Neural-network predictions (not simulated directly):

Formula & Space group & Case & Theory & Vacuum work function [eV] \\
\hline
Ir4Rh2Fe3 & C2/m, No. 12 & (31-2) surface plane & ML-r2SCAN & 5.09 \\
Pd7Ti3 & Pmmm, No. 47 & (112) surface plane & ML-r2SCAN & 4.58 \\
Hg5In6 & C2/m & (120) surface & ML-r2SCAN & 3.98 \\
Ba2Sc6In7GaRh & P21/c & (210) surface & ML-r2SCAN & 3.34 \\
TiRh5Ta & P4/mmm, No. 123 & (113) surface plane & ML-r2SCAN & 4.62 \\
Al5W & P2/m, No. 10 & (011) surface plane & ML-r2SCAN & 4.24 \\
WSi & I4_1/amd, No. 141 & (105) surface plane & ML-PBEsol & 4.70 \\
Sn2MgSc2 & P4/mbm, No. 127 & (201) surface plane & ML-r2SCAN & 4.10 \\
TbAlB4 & P6/mmm & (10-11) surface & ML-r2SCAN & 3.51 \\
La4PtNb & Cmmm & (100) surface & ML-PBEsol & 2.74 \\
Pd6CsTe2 & P4/mmm, No. 123 & (101) surface plane & ML-r2SCAN & 3.78 \\
CoHfSb2 & P4/nmm, No. 129 & (101) surface plane & ML-r2SCAN & 4.65 \\